melt-quenched amorphous silicon aluminum boron oxynitride (Al/(Si+Al+B) = 0.25, B/(Si+Al+B) = 0.2, N/(N+O) = 0.14)
functional: ML-r2SCAN+rVV10
remark: a learned potential made the glass
density: 2.39 g/cm³

melt-quenched amorphous Bi0.79Zr0.21O1.6
functional: ML-r2SCAN+rVV10
remark: a learned potential made the glass
density: 7.79 g/cm³